# Machine-learning estimates for possibly hypothetical materials

When monoclinic B2Na2Te5 in C2/c, monoclinic is calculated with ML-r2SCAN shifted to the HSE06 gap, the Δn at 589 nm is 1.1.
When tetragonal AgCuRu in I4mm, tetragonal is calculated with ML-DFT (r2SCAN), the DOS at the Fermi level is 0.49 per eV per atom.